Rough figures, taken from calculations and perturbed at random.

Density functional theory with approximate HSE06 puts the migration barrier (along [0 0 1]) for interstitial vanadium diffusion in zircon-type HfSiO4 (q = +2, unpaired electrons: 3) at about 0.97 eV.
At the approximate r²SCAN (Ansatz, on a learned potential's structure, coarse mesh) level, the segregation energy per defect for Σ7(123) Mo GB + V_Mo (tight site, 2× cell) is -1.15 eV.
As for the C–Ti complex (C_N–Ti_Si) in β-Si3N4, the lowest energy found relative to the nearest pair (charge -1, 3.58 Å apart) with approximate r2SCAN comes out at about -0.04 eV.
This section concerns the sodium interstitial defect at the interface formed by GaAs on the (110) face of germanium (1.46 × 10¹⁴ atoms per square centimeter), whose energy relative to the main interface site (as an interstitial, in the interior of GaAs) in approximate HSE06 is about 0.17 eV.
Approximate HSE06+SOC | In0.625Al0.375As0.375P0.625/InP, coherently strained to (110)-oriented InP | hole barrier from the first layer into the second | about 0.22 eV
System: interstitial Zn (Zn_i) diffusion in β-Si3N4 (q = 0); functional: approximate r2SCAN; migration barrier (along [0 0 1]): 0.56 eV.
System: In_Al or In_Ga at the Al0.25Ga0.75N/GaN(0001) interface (2.85 × 10¹⁴ atoms per square centimeter); functional: approximate r2SCAN; segregation energy (from the interior of GaN): about -0.1 eV.
The segregation energy (from the interior of GaAs) for interfacial As-site P in the In0.25Ga0.75As/GaAs(001) heterostructure (1.56 × 10¹⁴ atoms per square centimeter), according to approximate r2SCAN, is about -0.02 eV.
Within the approximate r²SCAN+rVV10 with HSE06 band edges approximation, the conduction offset (film less substrate) for a Si3N4 (10-10) (P31c)/MoS2 (0001) (P63/mmc) stack takes the value about 4.4 eV.
Our approximate r2SCAN estimate of the free energy of segregation to grain boundaries for Ir with Ge in solid solution (600 K) is -0.78 eV.
For reference, the approximate r2SCAN migration barrier (in all three dimensions) for Ca migration by the vacancy mechanism in ZnSe (F-43m, zinc-blende, on Zn's site, paired with a vacancy of Zn, charge -2) (remark: The r2SCAN search in 128 sites also met a path whose top is at only about 1.3 eV) is about 2.1 eV.
Property: binding energy (positive if they attract) (Si_Y(-1) + Zr_Y(+1) → Si_Y–Zr_Y(0)); system: the Si–Zr complex (Si_Y–Zr_Y) in C-type Y2O3; approximate HSE06 value: about 0.4 eV.
Note on the 2D heterostructure WSeS/ZrS2: electron barrier from the lower sheet into the upper with approximate r²SCAN+rVV10 with HSE06 band edges is about 0.76 eV.
Here the upper bound on the migration barrier (in all three dimensions) for interstitial W (W_i) diffusion in zircon-type ZrSiO4 (q = +2, unpaired electrons: 2) (remark: If the spin changes on the way, to 0 unpaired electrons, the barrier in r2SCAN could be as low as 0.99 eV; If the spin changes on the way, to 0 unpaired electrons, the barrier in HSE06 could be as low as 1.05 eV) is given by approximate r2SCAN as 3.38 eV.
Approximate r2SCAN puts the migration barrier (within the (0 0 1) plane) for vacancy-mediated Cr diffusion on the Ta sublattice in WC-type TaN at about 2.81 eV.
This section concerns the P–vacancy complex (P_Si–v_Si) in HfSiO4 (I41/amd) (remark: P_Si–v_Si can rearrange into a lower defect), whose metastable transition level below conduction band (0/-1) in approximate HSE06 is about 3.97 eV.
Using approximate r²SCAN+rVV10, we find that the work of separation for ZrSiS (001) (P4/nmm) deposited on W (100) (Im-3m) is 2.5 J/m².
